Compound; Theory; Remark; Schottky barrier to the conduction band [eV]
tetragonal AuI (001) with a fcc Al (100) overlayer; ML-r²SCAN+rVV10 with HSE06 band edges; this method failed a lab check; 1.38
zinc-blende ZnTe (110) with a fcc Ag (110) overlayer; ML-r²SCAN+rVV10 with HSE06 band edges; this method failed a lab check; 1.24
orthorhombic antiperovskite Sr3SiO (010) with a L12 ScRh3 (111) overlayer; ML-r²SCAN+rVV10 with HSE06 band edges; this method failed a lab check; 0.85
rhombohedral B6As (10-11) with an orthorhombic Nb3B4 (001) overlayer; ML-r²SCAN+rVV10 with HSE06 band edges; this method failed a lab check; 1.57
Fm-3m Al(100) on Fm-3m Li3Sb(111); ML-r²SCAN+rVV10 with HSE06 band edges; this method failed a lab check; 0.81
TiO2 (101) [I4_1/amd] with an orthorhombic TiSi (110) overlayer; ML-r²SCAN+rVV10 with HSE06 band edges; this method failed a lab check; 0.16
tetragonal Zr3GeO8 (103) with a cubic MgAg (111) overlayer; ML-r²SCAN+rVV10 with HSE06 band edges; this method failed a lab check; 1.46
vacancy-ordered double perovskite Cs2ZrCl6 (100) with a fcc Au (110) overlayer; ML-r²SCAN+rVV10 with HSE06 band edges; this method failed a lab check; 1.83